# Estimates from a network trained on simulations for materials that may not exist (not first-principles results)

ML-r2SCAN meta-GGA run on Ba8O24Sb5Sc3 (P-1, no. 2) finished: average linear thermal expansivity at T = 300 K = 9.1 ×10⁻⁶ K⁻¹
ML-r2SCAN, quasi-harmonic to first order run on AgMn2 (P-62m, no. 189) finished: mean linear thermal expansion coefficient at 300 K from r2SCAN = 18.1 ×10⁻⁶ K⁻¹
ML-r2SCAN meta-GGA run on GeS3Zn2 (Cmc2_1, no. 36) finished: average linear thermal expansivity at T = 300 K = 8.6 ×10⁻⁶ K⁻¹
ML-r2SCAN meta-GGA run on CaN3Ti2 (P-1, no. 2) finished: average linear thermal expansivity at T = 300 K = 8.7 ×10⁻⁶ K⁻¹
ML-r2SCAN, quasi-harmonic to first order run on MnRhGe4 (I4/mcm) finished: mean linear thermal expansion coefficient at 300 K from r2SCAN = 16.7 ×10⁻⁶ K⁻¹
ML-r2SCAN, quasi-harmonic to first order run on EuO8RbS2 (C2/c, no. 15) finished: mean linear thermal expansion coefficient at 300 K from r2SCAN = 16.6 ×10⁻⁶ K⁻¹
ML-r2SCAN, quasi-harmonic to first order run on Ge2La (I4/mmm, no. 139) finished: mean linear thermal expansion coefficient at 300 K from r2SCAN = 17.5 ×10⁻⁶ K⁻¹
ML-r2SCAN, quasi-harmonic to first order run on Bi3O8Ta (Pc, no. 7) finished: mean linear thermal expansion coefficient at 300 K from r2SCAN = 6.4 ×10⁻⁶ K⁻¹
ML-r2SCAN+rVV10, quasi-harmonic to first order run on As6Ba6Cd2TeZn2 (Cmme, no. 67) finished: mean linear thermal expansion coefficient at 300 K from r2SCAN = 14.9 ×10⁻⁶ K⁻¹
ML-r2SCAN, quasi-harmonic to first order run on CoIr4 (I4/m, no. 87) finished: mean linear thermal expansion coefficient at 300 K from r2SCAN = 7.2 ×10⁻⁶ K⁻¹
ML-r2SCAN, quasi-harmonic to first order run on N7Sc4Zr5 (P-3m1, no. 164) finished: mean linear thermal expansion coefficient at 300 K from r2SCAN = 6.6 ×10⁻⁶ K⁻¹
ML-r2SCAN, quasi-harmonic to first order run on EuCu4P12 (Im-3) finished: mean linear thermal expansion coefficient at 300 K from r2SCAN = 11.1 ×10⁻⁶ K⁻¹
ML-r2SCAN meta-GGA run on Bi2Fe4N6Ta5 (C2/m, no. 12) finished: average linear thermal expansivity at T = 300 K = 7.4 ×10⁻⁶ K⁻¹
ML-r2SCAN meta-GGA run on AlFe4SiTa2 (Imm2, no. 44) finished: average linear thermal expansivity at T = 300 K = 7.0 ×10⁻⁶ K⁻¹
ML-r2SCAN, quasi-harmonic to first order run on PdMnFeS4 (Imma) finished: mean linear thermal expansion coefficient at 300 K from r2SCAN = 10.6 ×10⁻⁶ K⁻¹
ML-r2SCAN meta-GGA run on CuLi2NbS4 (I-4, no. 82) finished: average linear thermal expansivity at T = 300 K = 14.8 ×10⁻⁶ K⁻¹
ML-r2SCAN meta-GGA run on CaLa2O6Ru (P2_1/c, no. 14) finished: average linear thermal expansivity at T = 300 K = 8.2 ×10⁻⁶ K⁻¹
ML-r2SCAN meta-GGA run on Mo3Nb5 (Im-3m, no. 229) finished: average linear thermal expansivity at T = 300 K = 6.3 ×10⁻⁶ K⁻¹
ML-r2SCAN, quasi-harmonic to first order run on Au6Ba2Sr (P6/mmm, no. 191) finished: mean linear thermal expansion coefficient at 300 K from r2SCAN = 17.9 ×10⁻⁶ K⁻¹
ML-r2SCAN, quasi-harmonic to first order run on LaSr4Zn5 (P4/mmm, no. 123) finished: mean linear thermal expansion coefficient at 300 K from r2SCAN = 19.0 ×10⁻⁶ K⁻¹
ML-r2SCAN, quasi-harmonic to first order run on BaGa2Ge2 (Cmcm, no. 63) finished: mean linear thermal expansion coefficient at 300 K from r2SCAN = 14.9 ×10⁻⁶ K⁻¹
ML-r2SCAN meta-GGA run on B3In3N2Ti4 (P4/mmm, no. 123) finished: average linear thermal expansivity at T = 300 K = 10.4 ×10⁻⁶ K⁻¹
ML-r2SCAN, quasi-harmonic to first order run on CrGa2Ta4 (R-3m, no. 166) finished: mean linear thermal expansion coefficient at 300 K from r2SCAN = 7.5 ×10⁻⁶ K⁻¹
ML-r2SCAN, quasi-harmonic to first order run on YBi3Si6O18 (P3) finished: mean linear thermal expansion coefficient at 300 K from r2SCAN = 3.4 ×10⁻⁶ K⁻¹